# A fitted model's guesses for known or invented materials (not simulated directly)

Na$_6$GaAs$_3$ in P$\bar{1}$; ML-r2SCAN meta-GGA; static k value: 14.3
CuSbF$_5$ in C2/c, antimony vacancy diffusion, ion charge: 2, path: the easiest; ML-r²SCAN+U on a learned potential's paths; E$_{mig}$: 1.28 eV